All results below come from a machine-learned surrogate that estimates what the named method would give; none is a calculation or measurement. Some random noise has been added.

In the case of a pair made of tantalum in an interstitial position and zinc in an interstitial position in HfZrO$_{4}$ (hafnium zirconate) (Pc, alloy with ordered site occupancy), the binding energy (positive if bound) for neutral pair from neutral constituents from surrogate hybrid DFT (HSE06) is -0.2 eV.
The surrogate DFT (r2SCAN) value of the relaxed separation energy per unit area for Ta(110) in contact with MgO(001) across an interface containing O at a dose of 9.9e14 cm^-2 (remark: not checked against measurements) is 0.13 J m⁻².
Using surrogate hybrid DFT (HSE06), we find that the binding energy (positive if they attract) (between neutral defects) for the H_Ge–Hfᵢ pair in zinc-blende SiGe (#216, compositionally ordered alloy) is 3.1 eV.
For Sn on a lattice site next to Ru on a lattice site in α-Ge, we find the surrogate hybrid DFT (HSE06) E$_b$ (neutral defects, positive means attraction) to be about 0.1 eV.
The surrogate DFT (r2SCAN) data give the relaxed separation work (lower of the values for leaving the impurity on the film or on the substrate) for Tl(0001) bonded to Ti-ended Ti2AlN(0001) with F at 3.0 atoms per nm² in between (remark: not checked against measurements) as 1.4 J m⁻².
Turning to a Zn–C defect pair (ZnGe–CGe) in zinc-blende Si0.5Ge0.5 (F-43m, an ordered alloy), the surrogate hybrid DFT (HSE06) pairing energy (neutral defects, positive = bound) amounts to about 0.27 eV.
The entry for Rh2Ge (Co2Si type) on Si(100) with the Zn_Si substitutional defect at the interface (remark: an idealized interface) records the surrogate DFT (r2SCAN) interface segregation energy (lowest-energy interface site minus semiconductor bulk site) as -2.08 eV.
Note that the surrogate hybrid DFT (HSE06) binding energy (positive if they attract) (between neutral defects) for S on Se's site next to Sb on Zn's site in zinc-blende ZnSe (F-43m) is 1.0 eV.
Surrogate hybrid DFT (HSE06) complex binding energy (isolated defects minus complex) for neutral pair from neutral constituents for Mn on Si's site next to Mo on Si's site in diamond cubic Si (Fd-3m): 1.9 eV.
The value we adopt for the surrogate hybrid DFT (HSE06) binding energy (positive if they attract) (between neutral defects) of the N–Cr complex (N_i–Cr_Cu) in Cu2O (Pn-3m, No. 224) is 3.57 eV.
